Estimated by a model fitted to DFT

ML-predicted r2SCAN+rVV10 gives R-3m RbErS2(10-14) on Fm-3m Li2Te(111) a work per unit area to separate the interface into two free surfaces of 0.59 J/m^2.